Surrogate-model predictions for materials that may not exist (not simulated directly)

When Sc$_2$OTe$_2$ (P4/nmm) is calculated with ML-r2SCAN+rVV10, the average LTC at room temperature excluding isotope scattering, from r2SCAN Boltzmann transport calculations is 4.9 W/m·K. We ran ML-r2SCAN on Y$_{16}$Te$_9$Pt$_3$Se$_{16}$ (P-1) (T = 300 K) and found that its lattice thermal conductivity κ$_l$ in the absence of isotopic disorder is 0.98 W/m·K. When BaAsF$_5$ (P-1) (T = 300 K) is calculated with ML-r2SCAN, the lattice thermal conductivity κ$_l$ in the absence of isotopic disorder is 1.01 W/m·K. We ran ML-r2SCAN on WMoTe$_3$Se (P3m1) (T = 300 K) and found that its lattice thermal conductivity κ$_l$ in the absence of isotopic disorder is 21.0 W/m·K. We ran ML-r2SCAN+rVV10 on InSbTeS$_2$ (R3m) (temperature: 300) and found that its average LTC at room temperature excluding isotope scattering, from r2SCAN Boltzmann transport calculations is 1.19 W/m·K. We ran ML-r2SCAN+rVV10 on InGa3P4 (P-43m) and found that its average LTC at room temperature excluding isotope scattering, from r2SCAN Boltzmann transport calculations is 62 W/m·K. We ran ML-r2SCAN on BaLa2B10O19 (C2) (at 300 K) and found that its lattice thermal conductivity κ$_l$ in the absence of isotopic disorder is 4.7 W/m·K. We ran ML-r2SCAN on SiP (P-3c1) (at 300 K) and found that its lattice thermal conductivity κ$_l$ in the absence of isotopic disorder is 63 W/m·K. We ran ML-r2SCAN+U on LiMnO$_2$ (C2/c) (T = 300 K) and found that its lattice thermal conductivity κ$_l$ in the absence of isotopic disorder is 7.0 W/m·K. When NaYbSiSb$_2$S$_7$ (C2/c) (T = 300 K) is calculated with ML-r2SCAN, the lattice thermal conductivity κ$_l$ in the absence of isotopic disorder is 0.84 W/m·K. We ran ML-r2SCAN on Al$_3$SbP$_2$ (P-31m) and found that its average LTC at room temperature excluding isotope scattering, from r2SCAN Boltzmann transport calculations is 12.3 W/m·K. We ran ML-r2SCAN+rVV10 on Sr5SnS6 (C2/m) (at 300 K) and found that its lattice thermal conductivity κ$_l$ in the absence of isotopic disorder is 2.95 W/m·K. We ran ML-r2SCAN on Na$_3$VOS$_3$ (Cmc2$_1$) (T = 300 K) and found that its lattice thermal conductivity κ$_l$ in the absence of isotopic disorder is 1.23 W/m·K. When NaYSiO$_4$ (Pnma) (T = 300 K) is calculated with ML-r2SCAN, the lattice thermal conductivity κ$_l$ in the absence of isotopic disorder is 5.4 W/m·K. We ran ML-r2SCAN+rVV10 on Zn$_3$Te$_2$Se (Cc) (temperature: 300) and found that its average LTC at room temperature excluding isotope scattering, from r2SCAN Boltzmann transport calculations is 11.9 W/m·K. We ran ML-r2SCAN+U on Na2Cu(SO4)2 (P-1) (at 300 K) and found that its lattice thermal conductivity κ$_l$ in the absence of isotopic disorder is 1.70 W/m·K. When RbLuS2 (R-3m) (at 300 K) is calculated with ML-r2SCAN, the lattice thermal conductivity κ$_l$ in the absence of isotopic disorder is 4.6 W/m·K. When Mg$_2$AlIrO$_6$ (R3) (T = 300 K) is calculated with ML-r2SCAN, the lattice thermal conductivity κ$_l$ in the absence of isotopic disorder is 10.9 W/m·K. When ZrSn$_7$Os$_7$Pb$_3$O$_{26}$ (R-3) (temperature: 300) is calculated with ML-r2SCAN+rVV10, the average LTC at room temperature excluding isotope scattering, from r2SCAN Boltzmann transport calculations is 2.04 W/m·K. When K$_2$Ca$_3$Zn$_2$As$_4$ (Ibam) (T = 300 K) is calculated with ML-r2SCAN+rVV10, the lattice thermal conductivity κ$_l$ in the absence of isotopic disorder is 1.62 W/m·K. When Be3Cd9Te4Se8 (Pmc21) (temperature: 300) is calculated with ML-r2SCAN, the average LTC at room temperature excluding isotope scattering, from r2SCAN Boltzmann transport calculations is 2.98 W/m·K. When LiLuTe2 (P3m1) is calculated with ML-r2SCAN, the average LTC at room temperature excluding isotope scattering, from r2SCAN Boltzmann transport calculations is 4.9 W/m·K. When BaGeSe2 (C2/c) (temperature: 300) is calculated with ML-r2SCAN+rVV10, the average LTC at room temperature excluding isotope scattering, from r2SCAN Boltzmann transport calculations is 0.84 W/m·K. When SrTe$_2$O$_7$ (P2$_1$2$_1$2$_1$) (T = 300 K) is calculated with ML-r2SCAN, the lattice thermal conductivity κ$_l$ in the absence of isotopic disorder is 1.84 W/m·K. We ran ML-r2SCAN on YPO$_4$ (I4$_1$/amd) (temperature: 300) and found that its average LTC at room temperature excluding isotope scattering, from r2SCAN Boltzmann transport calculations is 18.0 W/m·K. We ran ML-r2SCAN on Cd$_2$ZrO$_4$ (C2/m) and found that its average LTC at room temperature excluding isotope scattering, from r2SCAN Boltzmann transport calculations is 5.6 W/m·K. We ran ML-r2SCAN+rVV10 on Bi4TeRh4W3O24 (P-31c) and found that its average LTC at room temperature excluding isotope scattering, from r2SCAN Boltzmann transport calculations is 2.28 W/m·K. We ran ML-r2SCAN on CaGe(BO3)2 (R-3) (at 300 K) and found that its lattice thermal conductivity κ$_l$ in the absence of isotopic disorder is 13.5 W/m·K. When BaLa$_3$As$_3$S (P2/m) (temperature: 300) is calculated with ML-r2SCAN+rVV10, the average LTC at room temperature excluding isotope scattering, from r2SCAN Boltzmann transport calculations is 5.3 W/m·K. We ran ML-r2SCAN+rVV10 on Zr5Fe2Te2P6Se18 (C2) (at 300 K) and found that its lattice thermal conductivity κ$_l$ in the absence of isotopic disorder is 1.11 W/m·K. We ran ML-r2SCAN on TaBaF7 (#157) (T/K = 300) and found that its lattice thermal conductivity κ$_l$ in the absence of isotopic disorder is 0.80 W/m·K. When K5NaLiTaSi8 (Cmcm) (temperature: 300) is calculated with ML-r2SCAN, the average LTC at room temperature excluding isotope scattering, from r2SCAN Boltzmann transport calculations is 0.71 W/m·K.